Ba5Cd2GeO9 (P63mc), at 300 K / ML-r2SCAN / isotopically pure lattice thermal conductivity 1.23 W/(m K)
crystalline Nb3ZrC4/ZrO2 stack, with 4.5 O/nm² at the interface / ML-r2SCAN (remark: a learned potential made the glass) / unrelaxed work of separation 3.65 J/m²
CaSb2O6 (P-31m, #162), Br-on-Sb substitution / ML-HSE06 (remark: further charges may be stable) / transition level above valence band (+1/0) 1.89 eV
Sn (R-3m), dilute Rh solute / ML-r2SCAN+rVV10 / heat of solution from its element 0.31 eV
β-Al1.5In0.25Ga0.25O3/β-AlGaO3 on β-Al1.25In0.25Ga0.5O3(−201) / an ML model of a dielectric-dependent hybrid+SOC (remark: this method failed a lab check) / electron barrier from the first layer into the second -0.16 eV
Mg2TeS (Cm) / ML-r2SCAN+rVV10 / hole mass 0.89 m_e
amorphous Al58B42 oxide / ML-r2SCAN (remark: a learned potential made the glass) / static dielectric constant 6.34
Hf5Co2Bi (P4/mmm, #123) / ML-r2SCAN+rVV10 / bulk modulus 113 GPa
CaFe2Ge2SO10 (I-42m, #121) / ML-r2SCAN+U / shear modulus 46.5 GPa
Y2CoNiAl4 (Amm2, #38) / ML-r2SCAN / formation energy -0.58 eV/atom
MgMnMo3N5 (P6_3mc, #186), neutral N-site vacancy, N-rich limit / ML-r2SCAN / formation energy 1.03 eV
monolayer HfS2 on Nb(110) / ML-r2SCAN+rVV10 / unrelaxed work of separation 2.47 J/m²